ML estimates (not calculations):

| compound | symmetry | case | method | result |
|---|---|---|---|---|
| BaCaMgPSb | Cmc2_1, no. 36 | at 300 K | ML-r2SCAN+rVV10 | lattice thermal diffusivity (D_lat) 1.95 mm²/s |
| B4H16Ti | P-43m, no. 215 | - | ML-r2SCAN+rVV10 | pressure derivative of the band gap -162 meV/GPa |